Q: What does ML-r²SCAN give for cubic InRhLiCa (space group F-43m)?
A: The plasma frequency is 5.64 eV.

Q: What does ML-r²SCAN give for hexagonal Ni3W2P (space group P6_3/mmc)?
A: The plasma frequency is 2.90 eV.

Q: What does ML-r²SCAN give for monoclinic Rh3Ca2As2 (space group C2/m)?
A: The plasma frequency is 3.12 eV.

Q: What does ML-r²SCAN give for hexagonal MoPdRhMg3Y3 (space group P-6)?
A: The plasma frequency is 2.83 eV.

Q: What does ML-r²SCAN+rVV10 give for rhombohedral Pd2MnUCs4Se7 (space group R3m)?
A: The plasma frequency is 1.05 eV.

Task: estimate the ML-r²SCAN result for MgRh3Sn2 (space group P4/mmm).
Answer: plasma frequency 4.49 eV

Task: estimate the ML-r²SCAN result for CaLuFe (space group P63/mmc).
Answer: plasma frequency 2.31 eV

Q: What does ML-r²SCAN give for Ni5ZnSb (space group P4/mmm)?
A: The plasma frequency is 3.68 eV.

Task: estimate the ML-r²SCAN result for monoclinic Co2Th5 (space group C2/c).
Answer: plasma frequency 2.37 eV

Task: estimate the ML-r²SCAN result for La2Rh5C3 (space group P4/mbm).
Answer: plasma frequency 2.91 eV

Q: What does ML-r²SCAN give for triclinic Sc9Te2PbCS5 (space group P1)?
A: The plasma frequency is 2.29 eV.

Task: estimate the ML-r²SCAN+rVV10, from the Fermi surface result for cubic Zn6Sr2B (space group Fm-3m).
Answer: mean plasma frequency 4.83 eV

Task: estimate the ML-r²SCAN result for tetragonal NiBaN (space group P4/mmm).
Answer: plasma frequency 4.18 eV

Task: estimate the ML-r²SCAN, from the Fermi surface result for CuBe (space group Pm-3m).
Answer: mean plasma frequency 9.63 eV

Task: estimate the ML-r²SCAN result for tetragonal Sn3AlIn4Sr2 (space group P-4m2).
Answer: plasma frequency 4.77 eV

Q: What does ML-r²SCAN give for orthorhombic RuLa4Te3 (space group Pmm2)?
A: The plasma frequency is 1.81 eV.

Task: estimate the ML-r²SCAN result for hexagonal CuSrN (space group P-6m2).
Answer: plasma frequency 1.27 eV

Task: estimate the ML-r²SCAN result for hexagonal ScLaGe3 (space group P6_3/mmc).
Answer: plasma frequency 2.95 eV

Q: What does ML-r²SCAN+rVV10 give for tetragonal Ca7Sb3O2 (space group I4/mmm)?
A: The plasma frequency is 1.98 eV.

Task: estimate the ML-r²SCAN result for monoclinic CuZr2Ge2 (space group C2/m).
Answer: plasma frequency 3.00 eV

Task: estimate the ML-r²SCAN result for orthorhombic In6SrSi (space group Cmmm).
Answer: plasma frequency 5.60 eV

Task: estimate the ML-r²SCAN result for hexagonal AuCaSrBa2 (space group P-62m).
Answer: plasma frequency 1.83 eV

Task: estimate the ML-r²SCAN result for Ca2YCoO6 (space group P21/c).
Answer: plasma frequency 0.87 eV

Task: estimate the ML-r²SCAN result for hexagonal Pt3Mg2Sc3 (space group P6_3/mcm).
Answer: plasma frequency 2.88 eV